At the ML-r²SCAN+rVV10 level, TlIn7S8 in R3m, No. 160 (remark: without LO-TO splitting) shows a top optical phonon of 324 cm⁻¹.

At the ML-r²SCAN+U level, Sc6Se5 in P-42_1c, No. 114 (remark: without LO-TO splitting) shows a top optical phonon of 284 cm⁻¹.

At the ML-r²SCAN level, La2RuGa3O9 in P3c1 (remark: without LO-TO splitting) shows a top optical phonon of 732 cm⁻¹.

At the ML-r²SCAN level, PtAlNbO6 in P42nm (remark: without LO-TO splitting) shows a top optical phonon of 833 cm⁻¹.

At the ML-r²SCAN level, Na2YbWO4(AsO4) in Ibca, No. 73 (remark: without LO-TO splitting) shows a top optical phonon of 1003 cm⁻¹.

At the ML-r²SCAN+U level, BV2O4F2 in Ama2, No. 40 (remark: without LO-TO splitting) shows a top optical phonon of 1241 cm⁻¹.

At the ML-r²SCAN+U level, SrLa2Ga2Sb2O10 in P-1, No. 2 (remark: without LO-TO splitting) shows a top optical phonon of 764 cm⁻¹.

According to ML-r²SCAN+U, ZnMnTeO6 in P-31c, No. 163 (remark: without LO-TO splitting) has a top optical phonon of 722 cm⁻¹.

According to ML-r²SCAN, Al2W8C3N3 in Pmm2, No. 25 (remark: without LO-TO splitting) has a top optical phonon of 760 cm⁻¹.

At the ML-r²SCAN+U level, Ra3Ru3SbSi2O14 in P321, No. 150 (remark: without LO-TO splitting) shows a top optical phonon of 961 cm⁻¹.

According to ML-r²SCAN+rVV10, LiHg2BSe4 in I-4, No. 82 (remark: without LO-TO splitting) has a top optical phonon of 593 cm⁻¹.

According to ML-r²SCAN, BiAuO3 in Pbcm (remark: without LO-TO splitting) has a top optical phonon of 655 cm⁻¹.

According to ML-r²SCAN+rVV10, NiRh2Se2 in Ibam, No. 72 (remark: without LO-TO splitting) has a top optical phonon of 288 cm⁻¹.

According to ML-r²SCAN, Ca10Si3O14F4 in Pnnm, No. 58 (remark: without LO-TO splitting) has a top optical phonon of 953 cm⁻¹.

At the ML-r²SCAN level, YNO4 in Cmcm, No. 63 (remark: without LO-TO splitting) shows a top optical phonon of 1384 cm⁻¹.

At the ML-r²SCAN level, Gd4CaAl2SiO12 in C2/m, No. 12 (remark: without LO-TO splitting) shows a top optical phonon of 834 cm⁻¹.